| formula | space group | system | theory | remark | result |
|---|---|---|---|---|---|
| ordered Mg0.5Zn0.5O | Pmc21, no. 26 | point defect N(O) | ML-HSE06 | further charges may be stable | transition level above valence band (0/-1) 2.3 eV |
| 1L-WS2 on a ZrSiS electrode | - | - | ML-r²SCAN+rVV10 | - | unrelaxed work of separation 0.3 J/m² |
| In0.75Al0.25As/In0.75Ga0.25As on In0.75Al0.25As(001) | - | - | ML-HSE06+SOC | this method failed a lab check | hole barrier from the first layer into the second -0.1 eV |
| LaScO3(100)/CdZnTe2(100) [zincblende (110)] heterojunction | - | - | ML-r²SCAN+rVV10 with HSE06 band edges | - | valence offset (film less substrate) -2.4 eV |
| a-SiO2/(Li,Mo)O_x/a-HfO2 (Li:Mo = 50:50 in the interlayer) | - | - | ML-r2SCAN | a learned potential made the glass; this method failed a lab check; the HfO2 is largely crystalline | threshold shift -0.76 V |
| C12H10ClFAg2O2 | P-1, no. 2 | - | ML-r²SCAN+rVV10 | - | hole mass 6 m_e |
| MgTiO3 (magnesium titanate) | R-3, no. 148 | (01-12) slab, from the bulk band edges | ML-HSE06 | - | ionization energy 7.6 eV |
| Nb5C6 | P63/mcm, no. 193 | - | ML-r2SCAN | without LO-TO splitting | top optical phonon 789 cm-1 |
| Sc2S3(001)/ScF3(110) heterojunction | - | - | ML-r²SCAN+rVV10 with HSE06 band edges | - | valence offset (film less substrate) 5.1 eV |
| amorphous germanium-arsenic-tellurium (31 at.% Ge, 20 at.% As and 49 at.% Te) | - | - | ML-r2SCAN | a learned potential made the glass | static dielectric constant 23 |
| TiAl3(112)/BaS3(100) interface | - | - | ML-r²SCAN+rVV10 with HSE06 band edges | this method failed a lab check | electron barrier 1.3 eV |
| CuSiTe3 homobilayer | - | - | ML-r²SCAN+rVV10 | this method failed a lab check | work of separation 0.31 J/m² |
| Na2PtSe2 | Pbam, no. 55 | - | ML-r²SCAN+rVV10 | - | predicted band gap 1.1 eV |
| ZnBaMn3O8 | R-3m, no. 166 | - | ML-r²SCAN+U | - | bulk modulus 110 GPa |
| Pt3Si | R-3m, no. 166 | - | ML-PBEsol | - | shear modulus 63 GPa |
| a-Si27.8Hf10.3O33.4N28.5 | - | - | ML-r²SCAN+rVV10 | a learned potential made the glass | formation energy -2.2 eV/atom |
| amorphous YTaO4/4H-SiC | - | - | ML-r²SCAN with hybrid band edges | a learned potential made the glass; this method failed a lab check | electron barrier 0.3 eV |
| ScSi(111)/CdP2(010) interface | - | - | ML-r²SCAN+rVV10 with HSE06 band edges | this method failed a lab check | electron barrier 1.2 eV |
| CaZn2O3 | Cmc21, no. 36 | - | ML-r²SCANh | - | electronic permittivity 3.4 |
| ScF3(100)/WSe2(0001) heterojunction, coincidence cell 2 | - | - | ML-r²SCAN+rVV10 with HSE06 band edges | - | valence offset (film less substrate) -6.6 eV |
| Li6Np2CoPb3Se12 | C2/m, no. 12 | - | ML-r²SCAN+rVV10 | - | plasma frequency 1.1 eV |
| YBiO2Br2 | P4mm | - | ML-HSE06 | - | static permittivity 25 |
| HfNiMg2 | P42/mmc, no. 131 | - | ML-r2SCAN | - | bulk modulus 84 GPa |
| Tl dissolved in Pt at 850 K | - | - | ML-r2SCAN | - | free energy of segregation to grain boundaries -0.4 eV |
| CuTi6O13 | P-1, no. 2 | (111) slab, from the bulk band edges | ML-HSE06 | - | ionization energy 8.1 eV |
| Nb5N6(10-10)/tetragonal HfO2(001) interface | - | - | ML-r²SCAN+rVV10 with HSE06 band edges | this method failed a lab check | electron barrier 1.7 eV |
| Eu3Si2H3Br7O3 | I4mm, no. 107 | - | ML-r²SCAN+rVV10 | - | shear modulus 15 GPa |
| film of Cr2AlC(0001) on NbP(101) | - | - | ML-r²SCAN+rVV10 | this method failed a lab check | work of separation 4.5 J/m² |
| La3Tl | Pm-3n | - | ML-PBEsol | - | phonon-limited resistivity at 300 K 115 μΩ cm |
| K3TlLa2O6 | C2/m, no. 12 | K and Tl on each other's sites, charge: 0 | ML-r2SCAN | - | energy to exchange two nearby atoms 1.1 eV |
| RbCaH3 (rubidium calcium hydride) | C2/c, no. 15 | - | ML-r2SCAN | - | static permittivity 8 |
| Y2MgMnO6 | P-1 | - | ML-r²SCAN+U | - | hole mass 4 m_e |